Y₃Mn₃Zn₂Mo₉Rh₇ (space group P2/m) by ML-DFT (r2SCAN) → orientation-averaged linear expansion coefficient α(300 K) 8 ppm/°C
La3InO6 (space group C2/c) by ML-DFT (r2SCAN) → orientation-averaged linear expansion coefficient α(300 K) 8 ppm/°C
La₂Rh₂Si (space group C2/c) by ML-r²SCAN, quasi-harmonic to first order → average linear CTE at 300 K (r2SCAN) 11 ppm/°C
Pd3SnO8 (space group Pmn21) by ML-r²SCAN, quasi-harmonic to first order → average linear CTE at 300 K (r2SCAN) 5 ppm/°C
AuAlP2S6 (space group P-31c) by ML-r²SCAN+rVV10, quasi-harmonic to first order → average linear CTE at 300 K (r2SCAN) 15 ppm/°C
Ca₄MgB₃N₆ (space group Im-3m) by ML-DFT (r2SCAN) → orientation-averaged linear expansion coefficient α(300 K) 13 ppm/°C
arsenenic acid (HAsO₃) (space group P1) by ML-r²SCAN, quasi-harmonic to first order → average linear CTE at 300 K (r2SCAN) 11 ppm/°C
La₂NbGaO₇ (space group P2₁) by ML-DFT (r2SCAN) → orientation-averaged linear expansion coefficient α(300 K) 9 ppm/°C
SnMoS₂ (space group P2/c) by ML-r²SCAN+U+rVV10 → orientation-averaged linear expansion coefficient α(300 K) 11 ppm/°C
Lu₃AlB₈ (space group P6/mmm) by ML-r²SCAN, quasi-harmonic to first order → average linear CTE at 300 K (r2SCAN) 7 ppm/°C
Ta₈TiNb₆Ir₁₅ (space group R3m) by ML-r²SCAN, quasi-harmonic to first order → average linear CTE at 300 K (r2SCAN) 6 ppm/°C
YAlAs₂ (space group I4₁/amd) by ML-r²SCAN, quasi-harmonic to first order → average linear CTE at 300 K (r2SCAN) 13 ppm/°C
Nb₅Fe₃Si₄B₆ (space group P6/mmm) by ML-r²SCAN, quasi-harmonic to first order → average linear CTE at 300 K (r2SCAN) 7 ppm/°C
Ca₄SiGeO₈ (space group I2₁2₁2₁) by ML-r²SCAN, quasi-harmonic to first order → average linear CTE at 300 K (r2SCAN) 10 ppm/°C
CuRhSe₄ (space group P2/m) by ML-DFT (r2SCAN) → orientation-averaged linear expansion coefficient α(300 K) 12 ppm/°C
diiron carbide (Fe₂C) (space group Pbcn) by ML-r²SCAN, quasi-harmonic to first order → average linear CTE at 300 K (r2SCAN) 9 ppm/°C